Approximate values from a learned model for real and hypothetical materials (not simulated directly)

Crystal & Space group & Method & Result \\
\hline
monoclinic cesium thallium cerium selenide Cs3TlCe2Se6 & C2/m & ML-r²SCAN & mean vibrational frequency 93 cm-1 \\
monoclinic Ba3O14Te3V2 & P2 & ML-r²SCAN+rVV10 & widest phononic band gap 119 cm-1 \\
rhombohedral Zr-Au-Hg-Sn compound Zr2Au4HgSn & R-3m & ML-r²SCAN & interband imaginary permittivity ε″ at 1.25 eV 29.6 \\
hexagonal hafnium niobium boride Hf5Nb3B & P6_3/mcm & ML-r²SCAN & Debye temperature (ΘD) 278 K \\
tetragonal Mg-Pd-Li compound Mg4PdLi3 & P4/mmm & ML-r²SCAN & light transmittance τv of a 10 nm layer 35.2 % \\
trigonal rubidium actinium molybdenum oxide RbAcMo2O8 & P-3m1 & ML-r²SCAN & ΔE to next CB 0.01 eV \\
CsBaPdF5 & Imma & ML-r²SCAN+U shifted to the HSE06 gap & energy at which direct absorption first reaches 10 per micrometre 5.95 eV \\
tetragonal Cd-Ga-Cr compound Cd9Ga2Cr & P4/mmm & ML-r²SCAN & Re εr at 633 nm wavelength -25.3 \\
cubic Mo3Ge(100)/cubic Rh(111) interface & - & ML-r²SCAN+rVV10 & d_min (film–substrate) 2.46 Å \\
hexagonal barium yttrium platinum oxide Ba3YPt2O9 & P6mm & ML-r²SCAN & phonon free energy Fph(200 K) 36.6 meV per atom \\
monoclinic yttrium platinum antimonide Y2PtSb & P2_1/m & ML-r²SCAN & average speed of sound 2.56 km/s \\
MgBi & P-1 & ML-HSE & predicted energy gap including spin-orbit interaction 0.00 eV \\
P63/mmc SrIn2P2(0001) on Cmcm CaSO4(010) & - & ML-r²SCAN+rVV10 & interface dipole Δ 0.88 eV \\
Ti3Mn2Sn2SO16 & P321 & ML-r²SCAN+U and HSE06 & highest longitudinal piezoelectric coefficient g 20 mV m/N \\
rhombohedral Th-Ag-Ga compound Th6AgGa5 & R-3m & ML-r²SCAN & interband imaginary permittivity ε″ at 2 eV 28.3 \\
triclinic Au-Ga compound Au13Ga2 & P-1 & ML-r²SCAN & localised surface plasmon Q factor (−ε1/ε2) for 633 nm light 1.74 \\